formula & theory & remark & result \\
\hline
potassium niobate/SrZr$_{0.25}$Ti$_{0.75}$O$_3$ interface (substrate: KTaO$_3$(001)) & an ML model of a dielectric-dependent hybrid + spin-orbit coupling & this method failed a lab check & CBO (second layer − the first layer) 0.72 eV \\
CaAg/gallium nitride (000$\bar{1}$) contact & ML-r2SCAN with HSE06 band edges & this method failed a lab check & n-type barrier height 0.93 eV \\